ML estimates for known or invented materials

At the ML-r²SCAN level, the (001) face of Be1 Br3 Tl1 (space group C2/m, no. 12) shows an E_vac − E_VBM of 6.80 eV.